Estimated by a model fitted to DFT

wurtzite GaN, Be atom at an interstitial site beside a P_Ga substitution by ML-HSE06 => binding energy (positive if they attract) (Fermi level at mid-gap) -1.69 eV
4H-SiC (P63mc), nearest-neighbour configuration of B on the Si sublattice and Mg substituting for Si by ML-HSE06 => defect-pair binding energy for B_Si(-1) + Mg_Si(-1) → B_Si–Mg_Si(-2) -0.02 eV
m-HfO2, first-neighbour pair formed by a single Sr atom replacing Hf and substitutional Ba on the Hf site by surrogate HSE06 (remark: shallow levels aren't counted) => transition level above valence band (-2/-4) 2.27 eV
baddeleyite (ZrO2), nearest-neighbor pair of interstitial Mn and Hf replacing a Zr atom by ML-predicted HSE06 (remark: shallow levels aren't counted) => +3/+2 thermodynamic level (from VBM) 1.93 eV
alpha-Al2O3, 1NN complex of Ca at a site normally held by Al with the F_i defect by ML-predicted HSE06 (remark: shallow levels aren't counted) => position of the 0/-1 level above the VBM 1.49 eV
diamond cubic Si (Fd-3m), cobalt atom at an interstitial site beside a chlorine interstitial by surrogate HSE06 => energy gain upon Cl_i(0) + Co_i(+1) → Cl_i–Co_i(+1) 0.5 eV
bixbyite In2O3, Zn at an In site beside Ca at an In site by ML-estimated HSE06 => binding energy for all-neutral constituents 1.09 eV
β-Ga2O3, single Ga interstitial paired with the Mn interstitial at nearest-neighbour distance by estimated HSE06 => pair binding energy for a Fermi level at the host's own trapped hole's level -2.54 eV